Estimates, from a fitted model

compound | ML-estimated characteristic Debye temperature [kelvin]
orthorhombic Ho3Pt (Pnma, no. 62): 161
K4V21S25: 338
KNiBr3: 159
NaVCoO4: 454
Ti5Ir3: 345
Yb3Al3Ni2: 260
GdGa2Pd2: 202
BaGe2Ru2: 256
Ce2OsGa3: 234
PbSb1.94In0.06S4: 187
Pnma FeSb2S3.84Se0.16: 242
FeS0.3852Se0.5778: 229
Nd2Ti0.4Ge1.6S7: 285
Li2RbFe2B3O9: 482
IrPdGe: 248
Tl4Ba2N5O10: 166
Sb4Sn(SO)4: 240
Cr0.8Ru0.2: 496
Ba3NbAs3O: 205
B5Si3: 957
orthorhombic V2As (Pnma, no. 62): 444
RhIn0.03Sb1.97: 305
BaNb2Zn3H2O10: 383
EuGaRu: 218